Crystal & Symmetry & System & Functional & Remark & Result \\
\hline
Zn8(SO)(O2)7 & R3 & (0001) surface, from the bulk band edges & ML-DFT (r2SCAN) & - & ionization potential 6.49 eV \\
amorphous SiO$_2$/HfO$_2$ with a mixed-oxide dipole layer (75% Th, 25% Sn) & - & - & ML-DFT (r2SCAN) & a learned potential made the glass; this method failed a lab check; the HfO2 is largely crystalline & threshold shift -0.326 V \\
hexagonal KAlSe$_2$O$_6$ & P6$_3$mc, No. 186 & - & ML-DFT (r2SCAN) & - & hole mass 3.4 m_e \\
V21Ga4FeIr5 & P-31m & - & ML-DFT (r2SCAN) & - & formation energy -0.40 eV/atom \\
amorphous Ge29Si13Te58 & - & - & ML-r²SCAN+D3 & a learned potential made the glass & formation energy 0.05 eV/atom \\
orthorhombic Hf$_4$SiN$_2$H & Cmcm, No. 63 & (010) surface & ML-DFT (LDA) & - & surface energy 1.92 J/m2 \\
triclinic Pt$_8$Cd$_3$ZnMnCa$_3$ & P$\bar{1}$, No. 2 & - & ML-DFT (r2SCAN) & - & shear modulus 41.9 GPa \\
SiGe(110)–Ir$_2$Si interface & - & - & ML-DFT (r2SCAN) & - & interface energy 0.08 J/m² \\
Ti5Pt2N8 & Cmmm & (310) surface & ML-DFT (r2SCAN) & - & surface energy 1.12 J/m2 \\
monoclinic HfCuKSe$_3$ & P2$_1$/m, No. 11 & (10$\bar{4}$) surface & an ML model of the study of adsorption in HSE06+D4 (starting from r²SCAN+rVV10's structures) & - & adsorption energy of S by HSE06+D4 0.13 eV \\
monoclinic Mo$_4$Dy$_2$O$_{15}$ & P2$_1$/c, No. 14 & Mo-on-Dy antisite defect (Mo$_{Dy}$) & ML-hybrid DFT (HSE06) & further charges may be stable; 4f levels left out & transition level above valence band (+1/0) 3.10 eV \\
triclinic Ge$_{14}$H$_{13}$N$_5$O$_5$ & P$\bar{1}$, No. 2 & O vacancy (V$_{O}$) & ML-hybrid DFT (HSE06) & further charges may be stable & transition level above valence band (+1/0) 0.76 eV \\
CaBe2Ge2-type Co$_2$ThP$_2$ & - & (112) surface & ML-DFT (r2SCAN) & - & adsorption energy of H by r2SCAN -0.75 eV \\
cubic Al$_3$GaSb$_4$ & P$\bar{4}$3m, No. 215 & substitutional Mg on the Ga site (Mg$_{Ga}$), in the growth that favours it most & ML-r²SCAN+rVV10 with HSE06 band edges & further charges may be stable & formation energy with Fermi level in mid gap 0.39 eV \\
cubic Co$_3$Li$_2$SbO$_8$ & P4$_3$32, No. 212 & - & ML-r²SCAN+rVV10 & - & predicted band gap 1.97 eV \\
monoclinic Bi$_2$Sr & C2, No. 5 & - & ML-r²SCAN+rVV10 & - & plasma frequency 2.23 eV \\
a-Zr$_{16.3}$B$_{12.7}$Si$_{7.5}$Sr$_{3.2}$O$_{41}$N$_{19.3}$ & - & - & ML-r²SCAN+rVV10 & a learned potential made the glass & density 4.02 g/cm³ \\
orthorhombic NiSr$_3$O$_4$ & Pmmm, No. 47 & at 300 K & ML-DFT (r2SCAN) & - & isotopically pure lattice thermal conductivity 7.8 W/(m K) \\
Sb(0001)/Al-ended Nb$_2$AlC(0001) & - & - & ML-r²SCAN+rVV10 & this method failed a lab check & work of separation 1.08 J/m² \\
hexagonal Nd$_2$Ba$_3$Cl$_{12}$ & P$\bar{6}$, No. 174 & - & ML-DFT (LDA) & 4f levels left out & predicted band gap 4.24 eV \\
orthorhombic WRa$_2$S$_5$ & Pnma, No. 62 & Ra–W antisite pair, charge: 0 & ML-DFT (r2SCAN) & - & energy to exchange two nearby atoms 5.08 eV \\
amorphous Si4Te71In25 & - & - & ML-r²SCAN+rVV10 & a learned potential made the glass & Young's modulus 22.9 GPa \\
LiCa2YZn2O6 & I4 & - & ML-DFT (r2SCAN) & - & static dielectric constant 23.0 \\
triclinic Ga$_7$ScO$_{12}$ & P$\bar{1}$, No. 2 & (100) surface, from the bulk band edges & ML-DFT (r2SCAN) & - & ionization potential 7.89 eV \\